- PuTlH2Br8 [P-1]: ML-r²SCAN+rVV10 (remark: without LO-TO splitting) highest optical phonon frequency at Γ 1317 cm-1
- NiTi3Sb2(PO4)6 [R3]: ML-r²SCAN+U (remark: without LO-TO splitting) highest optical phonon frequency at Γ 1217 cm-1
- Ba3Eu3W2N8 [P-3m1]: ML-r2SCAN (remark: without LO-TO splitting) highest optical phonon frequency at Γ 956 cm-1
- Pb2TeI2 [P-3m1]: ML-r²SCAN+rVV10 (remark: without LO-TO splitting) highest optical phonon frequency at Γ 125 cm-1
- CaBaO2 (calcium barium oxide) [P6_3/mmc]: ML-r²SCANh (remark: without LO-TO splitting) highest optical phonon frequency at Γ 469 cm-1
- GaRbPH [P3m1]: ML-r2SCAN (remark: without LO-TO splitting) highest optical phonon frequency at Γ 1645 cm-1
- calcium pentahydridoaluminate [Pna2_1]: ML-r2SCAN (remark: without LO-TO splitting) highest optical phonon frequency at Γ 1823 cm-1
- titanium metaphosphate [C2/m]: ML-r²SCAN+U (remark: without LO-TO splitting) highest optical phonon frequency at Γ 1321 cm-1
- GdGaAt6 [C2/m]: ML-r2SCAN (remark: without LO-TO splitting) highest optical phonon frequency at Γ 181 cm-1
- Th3N4 [I-43d]: ML-r2SCAN (remark: without LO-TO splitting) highest optical phonon frequency at Γ 536 cm-1
- KLaC2O6 [C2/c]: ML-r2SCAN (remark: without LO-TO splitting) highest optical phonon frequency at Γ 1538 cm-1
- BiKTe2S6 [P2_1]: ML-r2SCAN (remark: without LO-TO splitting) highest optical phonon frequency at Γ 379 cm-1
- CdAl3SnAs5 (cadmium aluminum tin arsenide) [P2_1]: ML-r²SCAN+rVV10 (remark: without LO-TO splitting) highest optical phonon frequency at Γ 368 cm-1
- CdBaF4 (cadmium barium fluoride) [I4_1md]: ML-r²SCAN+U (remark: without LO-TO splitting) highest optical phonon frequency at Γ 423 cm-1
- molybdic anhydride [R3c]: ML-r2SCAN (remark: without LO-TO splitting) highest optical phonon frequency at Γ 1028 cm-1
- Cr4NbW2O14 [P42nm]: ML-r²SCAN+U (remark: without LO-TO splitting) highest optical phonon frequency at Γ 853 cm-1